hexagonal intermetallic HfRhSn (space group No. 189) was studied in ML-r2SCAN, where its energy of formation equals -0.75 eV per atom.